Estimates, from a fitted model

Columns: ML-estimated shear modulus [GPa]; ML-estimated volume per atom [Å³]; ML-estimated Debye temperature Θ_D [K]; ML-estimated elastic modulus [GPa]
Mo₀.₁Ti₀.₉B₁.₉₇: 250, 8.61, 1100, 566
EuHo₃I₃Br₉: 8.3, 35.7, 130, 22
Gd₁.₉₅Lu₀.₀₅Zr₂O₇: 87, 13.41, 510, 220
CaDy2Al2O7: 111, 10.91, 600, 270
MnAl₀.₀₃Ni₄.₉₇: 82, 11.42, 440, 210
TeZn₂: 19.5, 24.6, 200, 51
Sb₂Mo₃: 70, 18.63, 320, 180
Mg₃In₂Si₃O₁₂: 75, 10.56, 610, 190
Ni₂SnO₄: 74, 10.77, 490, 190
WRu₂O₅: 70, 11.10, 400, 180
SrNi(SiO₃)₂: 62, 11.69, 550, 150
LaP6: 27.5, 21.0, 330, 67
Nb₆Al₃In₁₀Cl₂₁: 12.7, 26.0, 180, 32
Mg0.05Cd0.95GeAs2: 28.5, 24.9, 250, 73
La₀.₇Ce₀.₃Co₂N₂: 88, 12.32, 450, 230
cubic NbCo [Pm3̄m, cubic]: 63, 14.32, 350, 170
GaSiMo: 120, 14.45, 520, 290
Cu₄N: 45.6, 12.76, 300, 120
Al₀.₈Co₆.₃₂W₀.₈₆₂₄Ga₀.₀₁₇₆: 99, 11.57, 450, 260
TaNbCr₂S₈: 34.9, 18.31, 300, 80
Ta₆Ti₇: 30.4, 17.77, 190, 80
VZnAgO4: 25.3, 12.97, 310, 69
CuO₀.₉Se₀.₁: 20.8, 11.99, 260, 54
Tb2Se3MoO12: 32.5, 13.55, 320, 80